Within ML-r2SCAN meta-GGA, orthorhombic Hf9Tl2Sb12Ru15C2 (Pbam) is found to have a magnitude of the spin polarization at the Fermi level of 2.7 %.